{"compound": "SiO₂ covered by Re", "method": "ML-r2SCAN meta-GGA", "remark": "a learned potential made the glass", "unrelaxed work of separation [J/m²]": 1.3}